Estimates from a network trained on simulations for real and hypothetical materials (not simulated directly):

With ML-r2SCAN, we obtain for Bi3InTi3O12 [Pc] a hole effective mass of 4 m0.
With ML-evGW0, we obtain for HfCa3P2Te2 [Cmcm, no. 63] a predicted bandgap energy of 1.2 eV.
With ML-r²SCAN+U, we obtain for Li3Ir2SbSe6O24 [P1, no. 1] a bulk modulus B of 46 GPa.
With ML-r²SCAN with hybrid band edges, we obtain for the a-Y0.6Ge0.4O1.24N0.31/SiGe interface (remark: a learned potential made the glass; this method failed a lab check) a conduction band offset (Y0.6Ge0.4O1.24N0.31 relative to SiGe) of 1.5 eV.
Calculations on LaAl0.5Sc0.5O3/KTaO3 on Ba0.5Pb0.5TiO3(001) with an ML model of a dielectric-dependent hybrid + SOC (remark: this method failed a lab check) yield a band offset VBM(LaAl0.5Sc0.5O3) − VBM(KTaO3) of 0.1 eV.
With ML-r2SCAN, we obtain for Be2Au(101) surface [I4/mmm, no. 139] a workfunction of 4.6 eV.
Calculations on glassy 93.6ZrO2·3.7Y2O3·2.7Ta2O5 with ML-r²SCAN+rVV10 (remark: a learned potential made the glass) yield a formation energy per atom (E_form) of -3.6 eV/atom.
With ML-r2SCAN, we obtain for Zn3Mn3Mg10Li2Si2 [Pmmm, no. 47] a plasma energy of 3.2 eV.
Calculations on NiAl (111)/NdSe2 (100) with ML-r²SCAN+rVV10 (remark: this method failed a lab check) yield a work per unit area to separate the interface into two free surfaces of 1.6 J m-2.
Calculations on Bi2AuLi [P4/nmm, no. 129] with ML-r2SCAN yield a Drude plasma frequency calculated with r2SCAN of 6.0 eV.
Calculations on Co2CrB4 [Immm, no. 71] with ML-r2SCAN yield a bulk modulus B of 285 GPa.
Calculations on TaBa2SbO6(10-14) surface [R3, no. 146] with ML-r2SCAN yield an E_surf of 0.5 J m-2.